To the reader: each result here is what a machine-learned model estimates the named functional would give, not a calculation or measurement. Some random noise has been added.

The ML-predicted HSE06 value of the binding energy (separated minus paired, all defects neutral) for a single Fe interstitial directly beside the C_S substitutional defect in MoS2 (P63/mmc) is 2.2 eV.
In ML-predicted HSE06, the pairwise binding energy associated with the Fe_i defect directly beside one Br atom in place of a host O atom in θ-Al2O3 (remark: all defects neutral) is -0.8 eV.
The defect binding energy (pair and separate parts all uncharged, positive means bound) obtained with ML-predicted HSE06 for S at an interstitial site and the W interstitial side by side in bixbyite Y2O3 is 4.0 eV.
This section concerns the 1NN complex of N on the Se sublattice with one Nb atom in place of a host W atom in bulk 2H-WSe2, whose pair binding energy (neutral charge states, negative if unbound) in ML-predicted HSE06 is about 0.7 eV.
Property: complex binding energy (sum of the two neutral formation energies minus that of the neutral pair); system: the 1NN complex of the Fe_i defect with an extra Hf atom between lattice sites in bixbyite Sc2O3; ML-predicted HSE06 value: 1.22 eV.
As for the P-on-O substitution paired with one Te atom in place of a host O atom at nearest-neighbour distance in La2O3, the neutral binding energy (referenced to the two isolated neutral defects, positive if pairing is favoured) with ML-predicted HSE06 comes out at -0.5 eV.
If you need the binding energy for the nearest-neighbour configuration of As occupying one W site and substitutional Fe on the W site in bulk 2H-WS2 (remark: all defects neutral), ML-predicted HSE06 gives 0.6 eV.
Using ML-predicted HSE06, we find that the binding energy (energy released when two neutral defects form a neutral pair) for H at an interstitial site directly beside the Ni_Si substitutional defect in SiC (F-43m) is about 3.1 eV.
For Ta at a site normally held by Ga and an interstitial Ru atom in adjacent positions in the zinc-blende GaP lattice, ML-predicted HSE06 gives the neutral binding energy (referenced to the two isolated neutral defects, positive if pairing is favoured) as about 2.25 eV.
For the pair binding energy (energy of the isolated neutral defects minus that of the neutral pair) of the nearest-neighbour configuration of the Hf interstitial and Mg at a site normally held by C in diamond, ML-predicted HSE06 yields about 8.8 eV.
The pair stabilization energy (energy saved by combining two neutral defects into a neutral complex) for the C_Ge substitutional defect directly beside an empty O lattice site in GeO2 (P3121), according to ML-predicted HSE06, is 0.1 eV.
